Machine-learning estimates, not calculations

Crystal, Method, Remark, Work of separation [J/m²]
rutile-type germanium dioxide (110) with a tantalum(110) overlayer, ML-predicted r²SCAN+rVV10, this method failed a lab check: a work of adhesion's change between two substrates, 2.54
Cmcm SrSn(010) on R-3m BaTiF6(11-20), ML-predicted r²SCAN+rVV10, this method failed a lab check: work of separation, 0.67
titanium monoboride (001) (Pnma) on dimolybdenum nitride (001) (I41/amd), ML-predicted r²SCAN+rVV10, -, 5.51
P63/mmc PtSb(10-11) on Pm-3m CoAl(110), ML-predicted r²SCAN+rVV10, -, 2.7
bismuth ruthenate (111) (Fd-3m) on indium monoselenide (0001) (R3m), ML-predicted r²SCAN+rVV10, this method failed a lab check: work of separation, 0.42
Fm-3m Ir(100) on P4/mmm MnPd(101), ML-predicted r²SCAN+rVV10, -, 4.63
V3Sn(100) (Pm-3n) on Pt2Te3(0001) (R-3m), ML-predicted r²SCAN+rVV10, -, 1.88
potassium telluride (111) (Fm-3m) on gallium arsenate (0001) (P3121), ML-predicted r²SCAN+rVV10, -, 1.08
P-31c Ti3O(0001) on Cmcm YGe(001), ML-predicted r²SCAN+rVV10, -, 2.76
strontium bismuth tantalate (110) (Cmc21) on copper aluminum diselenide (101) (I-42d), ML-predicted r²SCAN+rVV10, -, 1.26
Cu2SnTe3(010) (Imm2) on FeNi3(111) (Pm-3m), ML-predicted r²SCAN+rVV10, -, 1.82
Cmcm CrB(111) on I41md NbP(101), ML-predicted r²SCAN+rVV10, -, 3.63
bismuth selenide (0001) (R-3m) on Hf2N2S(01-11) (P-3m1), ML-predicted r²SCAN+rVV10, -, 0.27
CsS(011) (Immm) on calcium stannate (100) (Pnma), ML-predicted r²SCAN+rVV10, -, 0.51
sodium fluoride (100) (Fm-3m) on InGaP2(112) (P-4m2) [zincblende (110)], ML-predicted r²SCAN+rVV10, -, 0.32
HoHg(100) (Pm-3m) on hafnium oxide (010) (Pbca), ML-predicted r²SCAN+rVV10, this method failed a lab check: work of separation, 2.89
actinium dihydride (111) (Fm-3m) on SrCuAs(0001) (P63/mmc), ML-predicted r²SCAN+rVV10, this method failed a lab check: work of separation, 0.53
Fe(110) on YOF(0001) (rhombohedral oxyfluoride structure), ML-predicted r²SCAN+rVV10, this method failed a lab check: a work of adhesion's change between two substrates, 0.63
ErMg(100) (Pm-3m) on strontium orthotitanate (001) (I4/mmm), ML-predicted r²SCAN+rVV10, this method failed a lab check: work of separation, 2.31
Ta4AlC3(0001) (P63/mmc) on strontium tungstate (001) (I41/a), ML-predicted r²SCAN+rVV10, this method failed a lab check: work of separation, 1.49
P-4m2 InGaAs2(001) [zincblende (100)] on P-3m1 CaMg2As2(10-11), ML-predicted r²SCAN+rVV10, -, 0.8
Pm-3m HfRu(110) on Cmcm FeAl6(100), ML-predicted r²SCAN+rVV10, -, 3.45
P4/n SrBr2(100) on R-3 CrI3(0001), ML-predicted r²SCAN+rVV10, -, 0.24
Au(111) on In2O3(11−20) (corundum structure), ML-predicted r²SCAN+rVV10, this method failed a lab check: a work of adhesion's change between two substrates, 0.98